{"formula": "PtTl₂ICl₃", "sg": "Amm2", "xc": "ML-HSE06", "estimated band-gap energy [eV]": 1.98}
{"formula": "AuMg₂Ca", "sg": "Cmcm", "case": "(010) face", "xc": "ML-r²SCAN", "surface energy γ [J m-2]": 0.72}
{"formula": "MnScO3", "sg": "P21", "xc": "ML-PBEsol+U", "ε(0)": 21.4}
{"formula": "amorphous SiO2/HfO2 with an oxide layer of 75% Ti and 25% Zr", "xc": "ML-r²SCAN", "remark": "a learned potential made the glass; this method failed a lab check; the HfO2 is largely crystalline", "threshold voltage shift [V]": -0.066}
{"formula": "Mg7Ga", "sg": "P4/m", "xc": "ML-r²SCAN", "plasma frequency [eV]": 6.97}
{"formula": "NaV3O8", "sg": "Immm", "xc": "ML-r²SCAN", "rigidity modulus [GPa]": 30.7}
{"formula": "Ni₉O₁₄", "sg": "C2/m", "xc": "ML-r²SCAN+U", "formation energy [eV/atom]": -0.91}
{"formula": "GaP/MgS0.75Te0.25 on InP(001)", "xc": "ML-HSE06+SOC", "remark": "this method failed a lab check", "ΔEv (first layer relative to the second layer) [eV]": 1.07}
{"formula": "InNb₄V", "sg": "Cmmm", "xc": "ML-r²SCAN", "plasma frequency [eV]": 3.43}
{"formula": "In0.5625Al0.4375As/In0.125Ga0.875As on GaP(001)", "xc": "ML-HSE06+SOC", "remark": "this method failed a lab check", "ΔEv (first layer relative to the second layer) [eV]": -0.10}
{"formula": "Nb₃W/a-HfO₂, with 7 O/nm² at the interface", "xc": "ML-r²SCAN", "remark": "a learned potential made the glass", "ideal work of separation with unrelaxed surfaces [J m-2]": 3.28}
{"formula": "single-layer PtTe₂ contacted by Mg(0001)", "xc": "ML-r²SCAN+rVV10 with HSE06 band edges", "remark": "this method failed a lab check", "barrier height ΦBn [eV]": 0.85}
{"formula": "Ni₂Fe", "sg": "Cmcm", "xc": "ML-r²SCAN", "plasma frequency [eV]": 6.44}
{"formula": "SnV11S16", "sg": "P2/m", "xc": "ML-HSE06", "estimated band-gap energy [eV]": 0.28}
{"formula": "crystalline Ir₃Cu/a-ZrO₂, with 4.5 O/nm² at the interface", "xc": "ML-r²SCAN", "remark": "a learned potential made the glass; this method failed a lab check", "WF_eff [eV]": 5.45}
{"formula": "film of cubic ThSe(100) on monoclinic AlGa₃N₄(010) [wurtzite (11-20)]", "xc": "ML-r²SCAN+rVV10 with HSE06 band edges", "remark": "this method failed a lab check", "barrier height ΦBn [eV]": 1.11}